Neural-network predictions:

ML-r2SCAN gives Cs2Cr2Cu4Sn9S24 (space group R3m) a hole eff. mass of 3.7 m0.
ML-r2SCAN with HSE06's shift predicts that GeSe glass (atomic ratio Ge:Se = 24:76) (remark: a learned potential made the glass; this method failed a lab check) has an estimated Tauc band gap of 1.75 eV.
ML-r2SCAN predicts that ZrRh3 on Si(111), with segregated B has an interface energy of -0.93 J/m².
ML-r2SCAN+rVV10 with HSE06 band edges gives Pd(001) on a ZnTiO3(0001) substrate a Schottky barrier height for electrons of 2.43 eV.
ML-r2SCAN gives MgAu6Zn5 (space group Immm) a compression modulus of 126 GPa.
ML-r2SCAN+rVV10 with HSE06 band edges predicts that Te_Sb in ScSbSe3 (space group R3m, rhombohedral) (in the growth limit that most favours this defect) (remark: further charges may be stable) has a formation energy (EF = Eg/2) of 0.36 eV.
ML-r2SCAN predicts that Si–Ta–Ge–B–O glass (15.4 at.% Si, 7.5 at.% Ta, 5.6 at.% Ge, 4.3 at.% B and 67.2 at.% O) (remark: a learned potential made the glass) has a static dielectric constant of 6.18.
ML-HSE06 gives C8H10N2O3 (space group Cc) an ε∞ of 2.76.
ML-r2SCAN+U gives CsAcMnCoO5 (space group C2) a formation energy per atom of -2.30 eV atom⁻¹.
ML-r2SCAN+rVV10 gives PdBi4 (211) (space group Im-3m, cubic) a work function Φ of 4.11 eV.
ML-HSE06+SOC predicts that the Zn0.875Cd0.125Se0.0625Te0.9375/GaSb0.8125As0.1875 heterojunction, coherently strained to (110)-oriented CdSe (remark: this method failed a lab check) has a valence band offset (Zn0.875Cd0.125Se0.0625Te0.9375 relative to GaAs0.1875Sb0.8125) of -0.76 eV.
ML-r2SCANh gives IrW2O8 (space group C2/c) an estimated Eg of 0.84 eV.